ML estimates for possibly hypothetical materials (not simulated directly).

## Si0.71875Ge0.21875Sn0.0625/Ge on GaSb(110)
ML-HSE06 + SOC results
remark: this method failed a lab check
electron barrier from the first layer into the second: -0.05 eV

## In0.0625Ga0.9375As/In0.8125Ga0.1875P on GaAs(001)
ML-HSE06 + SOC results
remark: this method failed a lab check
electron barrier from the first layer into the second: 0.00 eV

## In0.125Al0.875As0.375P0.625–Ge0.75Si0.25 heterointerface grown on Ge(001)
ML-HSE06 + SOC results
remark: this method failed a lab check
electron barrier from the first layer into the second: 0.13 eV

## Al0.1875Ga0.8125As0.8125P0.1875–AlP0.4375As0.5625 heterointerface grown on GaP(001)
ML-HSE06 + SOC results
remark: this method failed a lab check
electron barrier from the first layer into the second: -0.50 eV

## Hg0.0625Cd0.1875Mg0.75Se–AlAs heterointerface grown on AlAs0.5625Sb0.4375(001)
ML-HSE06 + SOC results
remark: this method failed a lab check
electron barrier from the first layer into the second: 0.19 eV

## MgSe–CdSe heterointerface grown on GaP0.1875Sb0.8125(001)
ML-HSE06 + SOC results
remark: this method failed a lab check
electron barrier from the first layer into the second: -1.29 eV

## ZnTe0.9375S0.0625–In0.25Al0.75As0.4375Sb0.5625 heterointerface grown on Zn0.75Cd0.25Te(001)
ML-HSE06 + SOC results
remark: this method failed a lab check
electron barrier from the first layer into the second: -0.19 eV

## Zn0.875Mg0.125Se0.25Te0.75/In0.5625Al0.4375As0.5P0.5 on InP(110)
ML-HSE06 + SOC results
remark: this method failed a lab check
electron barrier from the first layer into the second: -0.52 eV